At the ML-HSE06+SOC level, the In0.125Al0.125Ga0.75As–Ga0.0625Al0.9375As heterointerface, pseudomorphic on Si0.5Ge0.5(001) (remark: this method failed a lab check) shows a conduction band offset (Al0.9375Ga0.0625As relative to In0.125Al0.125Ga0.75As) of 0.04 eV. At the ML-HSE06+SOC level, Al0.5Ga0.5Sb/Al0.5625Ga0.4375Sb on Al0.5Ga0.5Sb(001) (remark: this method failed a lab check) shows a conduction band offset (Al0.5625Ga0.4375Sb relative to Al0.5Ga0.5Sb) of 0.04 eV.